Approximate values from a learned model for materials that may not exist.

1. CuEuSc14Si7Zn7 in No. 162: ML-r2SCAN Im ε$_{inter}$ at ħω = 1 eV 26.0
2. K$_{2}$MnIn$_{2}$O$_{6}$ in C2/m: ML-r²SCAN+U energy separation to the next valence band of the same spin 0.019 eV